{"compound": "Li2Pd3Sn2", "space_group": "R3m, rhombohedral", "system": "(0001) slab", "method": "an ML model of the study of adsorption in HSE06 (starting from r2SCAN+rVV10's structures)", "CO adsorption energy (HSE06) [eV]": -0.91}
{"compound": "C10H12N8S2Zn", "space_group": "C2/c", "method": "ML-r2SCAN+rVV10", "effective mass of holes [m_e]": 10.7}
{"compound": "YRh2 on InAlP2(110)", "method": "ML-r2SCAN with HSE06 band edges", "remark": "this method failed a lab check", "electron Schottky barrier [eV]": 0.95}
{"compound": "Sc3RuC4/O-terminated diamond (100) interface", "method": "ML-r2SCAN with HSE06 band edges", "remark": "this method failed a lab check", "electron Schottky barrier [eV]": 3.73}
{"compound": "amorphous La60Si26Al14 oxide", "method": "ML-r2SCAN meta-GGA", "remark": "a learned potential made the glass", "formation energy per atom (ΔEf) [eV atom⁻¹]": -3.47}
{"compound": "YZrSe3", "space_group": "R-3, rhombohedral", "method": "ML-r2SCAN meta-GGA", "estimated band gap [eV]": 0.00}
{"compound": "amorphous Sb26Ga20Te54", "method": "ML-r2SCAN+rVV10", "remark": "a learned potential made the glass", "elastic modulus (E) [GPa]": 24.9}
{"compound": "Mg4HgBa4Te9", "space_group": "P3m1, trigonal", "method": "ML-r2SCAN meta-GGA", "formation energy [eV atom⁻¹]": -1.40}
{"compound": "bilayer Nb2CuO4", "method": "ML-r2SCAN+rVV10", "remark": "this method failed a lab check", "work of separation [J/m^2]": 0.391}
{"compound": "TiP2S6 (100) (Fdd2) on top of hafnium oxide (100) (P42/nmc)", "method": "ML-r2SCAN+rVV10 with HSE06 band edges", "valence-band edge of the film above that of the substrate [eV]": 1.07}
{"compound": "chromium (110) contact to single-layer gallium telluride", "method": "ML-r2SCAN+rVV10", "unrelaxed W_sep [J/m^2]": 1.34}
{"compound": "niobium diantimonide (10-1) (C2/m) grown on La2Pd2O5 (100) (P42/m)", "method": "ML-r2SCAN+rVV10", "remark": "this method failed a lab check", "work of separation [J/m^2]": 0.94}
{"compound": "beryllium tungstate", "space_group": "I41/a, tetragonal", "system": "Be_W", "method": "ML-HSE06 hybrid DFT", "remark": "further charges may be stable", "(0/+1) charge transition level above the VBM [eV]": 1.33}
{"compound": "KErTe2 (10-14) (R-3m) on top of Ca4Sb2O (001) (I4/mmm)", "method": "ML-r2SCAN+rVV10 with HSE06 band edges", "remark": "4f levels left out", "valence-band edge of the film above that of the substrate [eV]": -0.56}
{"compound": "amorphous Al–Si–B–O–N (24.6 at.% Al, 10.8 at.% Si, 7.8 at.% B, 30.1 at.% O and 26.7 at.% N)", "method": "ML-r2SCAN with HSE06's shift", "remark": "a learned potential made the glass; this method failed a lab check", "estimated Eg (Tauc) [eV]": 4.94}
{"compound": "Cr2WO4Cl4", "space_group": "I41/amd, tetragonal", "method": "ML-r2SCAN+U", "effective mass of holes [m_e]": 7.6}